{"compound": "Fm-3m LaP(100) on Fm-3m CsCl(100)", "method": "ML-r2SCAN+rVV10 with HSE06 band edges", "band offset VBM(LaP) − VBM(CsCl) [eV]": 4.20}
{"compound": "Hf2CaO5", "space_group": "Cmcm", "system": "point defect V_Hf", "method": "ML-HSE06", "remark": "further charges may be stable", "(+/0) thermodynamic transition level above the valence band edge [eV]": 1.22}
{"compound": "La2O2S(0001) [P-3m1] with a TeO2(101) [P41212] overlayer", "method": "ML-r2SCAN+rVV10", "remark": "this method failed a lab check", "work of separation (WoS) [J m⁻²]": 0.78}
{"compound": "β-Al1.25In0.5Ga0.25O3/β-Ga0.5Al1.5O3, coherently strained to (010)-oriented β-Ga2O3", "method": "an ML model of a dielectric-dependent hybrid with spin–orbit coupling", "remark": "this method failed a lab check", "band offset CBM(β-Al1.5Ga0.5O3) − CBM(β-Al1.25In0.5Ga0.25O3) [eV]": 1.07}